Estimated by a model fitted to DFT

When a film of Sr₃SiO(100) on K₃AuO(110) is calculated with ML-r2SCAN+rVV10, the ideal work of separation (W_sep) is 1.32 J/m². We ran ML-r2SCAN+rVV10 on a film of CuAl(001) on Cs₂O(101̄4) (remark: this method failed a lab check: work of separation) and found that its ideal work of separation (W_sep) is 0.94 J/m². We ran ML-r2SCAN+rVV10 on a film of Ru(101̄0) on SrHfO₃(010) (remark: this method failed a lab check: work of separation) and found that its ideal work of separation (W_sep) is 2.08 J/m². We ran ML-r2SCAN+rVV10 on a film of W₂C(101) on AgGaTe₂(101) (remark: this method failed a lab check: work of separation) and found that its ideal work of separation (W_sep) is 2.44 J/m².